Machine-learning estimates, not calculations

| Compound | Theory | Remark | Work of separation W_sep [J m-2] |
|---|---|---|---|
| vanadium aluminum carbide (10-10) deposited on boron subphosphide (10-11) | ML-r2SCAN+rVV10 | this method failed a lab check: work of separation | 2.15 |
| niobium(110) deposited on tantalum diantimonide (10-1) | ML-r2SCAN+rVV10 | - | 2.43 |